Predictions of a model fitted to DFT for real and hypothetical materials.

Within ML-r²SCAN+rVV10, P-6m2 WC(10-10) on I4/mmm TiH2(112), fit 3 (remark: this method failed a lab check) is found to have a W_sep of 3.46 J/m^2. Within ML-r²SCAN+rVV10, the cubic LaN(100)/hexagonal AlAs(0001) interface (remark: this method failed a lab check) is found to have a W_sep of 1.48 J/m^2. the cubic Ge(100)/hexagonal ScAl3C3(0001) interface was studied in ML-r²SCAN+rVV10 (remark: this method failed a lab check), where its W_sep equals 1.99 J/m^2. Within ML-r²SCAN+rVV10, the tetragonal V5Si3(110)/tetragonal SrWO4(001) interface (remark: this method failed a lab check) is found to have a W_sep of 1.67 J/m^2. Within ML-r²SCAN+rVV10, P-4m2 InGaAs2(100) [zincblende (110)] on R-3m LaCuO2(01-12) (remark: this method failed a lab check) is found to have a W_sep of 0.72 J/m^2. I4/mmm In(001) on Pnma Cd2GeAs4(100) was studied in ML-r²SCAN+rVV10 (remark: this method failed a lab check), where its W_sep equals 0.82 J/m^2. the cubic SrTiO3(100)/cubic Gd2O3(110) interface was studied in ML-r²SCAN+rVV10 (remark: this method failed a lab check), where its W_sep equals 2.02 J/m^2. Within ML-r²SCAN+rVV10, the cubic TiRu(100)/orthorhombic Hf3AlN(001) interface, lattice match 3 (remark: this method failed a lab check) is found to have a W_sep of 4.74 J/m^2. the cubic SrO(100)/orthorhombic BeSiN2(010) interface was studied in ML-r²SCAN+rVV10 (remark: this method failed a lab check), where its W_sep equals 1.71 J/m^2. Within ML-r²SCAN+rVV10, Cmcm LaRh(001) on P-1 HfZrO4(110) [baddeleyite (110)] (remark: this method failed a lab check) is found to have a W_sep of 1.85 J/m^2. Within ML-r²SCAN+rVV10, the monoclinic Pt5Se4(001)/SiO2(100) (P43212) interface, lattice match 2 (remark: this method failed a lab check) is found to have a W_sep of 1.38 J/m^2. the cubic LaRh2(110)/tetragonal CuGaSe2(101) interface, lattice match 2 was studied in ML-r²SCAN+rVV10 (remark: this method failed a lab check), where its W_sep equals 2.13 J/m^2.